Estimated by a model fitted to DFT

According to ML-r²SCAN+rVV10, SrTiN2(001) (P4/nmm)/Si3N4(10-10) (P31c) has an interfacial work of separation of 2.29 J/m².
According to ML-r²SCAN+rVV10, Nb2Se(001) (C2/m)/FeSe2(010) (Pnnm) (remark: this method failed a lab check: work of separation) has an interfacial work of separation of 0.82 J/m².